Bi$_2$GeO$_5$ in Cmc2$_1$, orthorhombic, Sb dopant on a Ge site, under the most favorable growth conditions for the defect
functional: ML-r2SCAN with HSE06 band edges
remark: further charges may be stable
formation energy with Fermi level in mid gap: 0.85 eV